La2O3 (lanthana) (space group Pnma) by ML-HSE06 => estimated VBM–CBM gap 4.11 eV
Hf2Sc4Sn2Ge7Pt8 (space group Pmmn) by ML-HSE06 => estimated VBM–CBM gap 0.00 eV
HfTcO4 (space group F-43m) by ML-G0W0 with spin-orbit coupling => estimated VBM–CBM gap 2.53 eV
Cu4Sb2Pd3O12 (space group P42/mbc) by ML-G0W0 with spin-orbit coupling => estimated VBM–CBM gap 1.72 eV
AgCu2O2(SeO4)2 (space group C2/m) by ML-HSE06 => estimated VBM–CBM gap 1.36 eV
Ba2TiZn2AsN5 (space group P-1) by ML-HSE06 => estimated VBM–CBM gap 2.67 eV
Yb2CoIrO6 (space group C2/m) by ML-HSE06 => estimated VBM–CBM gap 0.66 eV
LaY15Th3Sc (space group Pmmm) by ML-HSE06 => estimated VBM–CBM gap 0.00 eV
ScNb4S8 (space group P63/mmc) by ML-HSE06 => estimated VBM–CBM gap 0.00 eV
Cs5TlF6 (space group C2/m) by ML-HSE06 => estimated VBM–CBM gap 6.02 eV
MgPd5Ag2 (space group I4/mmm) by ML-HSE06 => estimated VBM–CBM gap 0.00 eV
Ca6AsSb2N (space group P21/c) by ML-HSE06 => estimated VBM–CBM gap 1.58 eV
Re3PbI7Br6Cl (space group P21/c) by ML-HSE06+D3 => estimated VBM–CBM gap 1.28 eV
Li2TcBr5 (space group Cmcm) by ML-HSE06 => estimated VBM–CBM gap 1.61 eV
Tl2AgAl2O8 (space group R3) by ML-HSE06 => estimated VBM–CBM gap 1.23 eV
AgSb(PO4)2 (space group P-3) by ML-HSE06 => estimated VBM–CBM gap 3.98 eV